Approximate values: calculated results with some random noise added.

The value we adopt for the approximate HSE06 + spin-orbit coupling electron SBH shift of B for Si in plane 3 (site 1, with 2 Ge and 2 Si as neighbours) at a contact of amorphous Ti0.62(Si,Ge)0.38 on Si0.5Ge0.5, sample 1 is about 0.4 eV.
Density functional theory with approximate r2SCAN+rVV10 puts the energy per unit area to separate the interface into unrelaxed slabs for the single-layer molybdenum disulfide/niobium disulfide interface at 0.32 J/m².
Within approximate HSE06 hybrid DFT, the partition energy in In₀.₅Ga₀.₅As relative to InP for Zn in place of Ga or In at the interface of In0.5Ga0.5As on InP(001) (1.43×10¹⁴ per cm²) comes to -0.3 eV.
Method: approximate r2SCAN meta-GGA; property: trap level E_t − E_v (-/2-); structure: N on O's site next to N on O's site in α-Al2O3 (R-3c); value: 2.69 eV.
For the dopant energy at the interface relative to that in bulk In₀.₅Ga₀.₅P of an interfacial Zn impurity occupying the Al, Ga or In site in the In₀.₅Al₀.₅P-on-In₀.₅Ga₀.₅P(001) heterostructure (sheet concentration of 1.55×10¹⁴ atoms/cm²), approximate HSE06 hybrid DFT yields 0.07 eV.
Turning to the complex formed by C substituting for O and Hf substituting for Al (C_O–Hf_Al) in α-Al₂O₃ (R-3c), the approximate r2SCAN meta-GGA trap level E_t − E_v (+/0) amounts to about 1.97 eV.
The approximate r2SCAN with HSE06 band edges value of the p-type SBH for crystalline Nb3TaN4 on amorphous HfO2 with 2 O/nm² between them (remark: a learned potential made the glass; doubtful) is 3.22 eV.
Entry for the 2D heterostructure bismuth oxychloride/cadmium iodide: approximate r2SCAN+rVV10 with HSE06 band edges conduction-band edge of BiOCl above that of CdI₂ = -0.9 eV.
Turning to an interstitial fluorine impurity at the film-substrate interface of GaAs on Ge(001) (sheet concentration of 1.55×10¹⁴ atoms/cm²), the approximate r2SCAN meta-GGA dopant energy at the interface relative to that in bulk GaAs amounts to -0.32 eV.
For the 2D heterostructure WSi₂N₄/tin disulfide, the conduction-band edge of WSi₂N₄ above that of SnS₂ expected from approximate r2SCAN+rVV10 with HSE06 band edges is about 1.68 eV.
Modelling Be in place of Al or Ga at the interface of AlN on GaN(0001) (2.85×10¹⁴ per cm²) with approximate r2SCAN meta-GGA, one finds that the dopant energy at the interface relative to that in bulk AlN is about -0.38 eV.
The short answer is that the approximate r2SCAN+rVV10 with HSE06 band edges valence-band edge of SnS₂ above that of HfSSe for HfSSe on SnS2 (remark: this method failed a lab check: barrier for holes) is -1.4 eV.
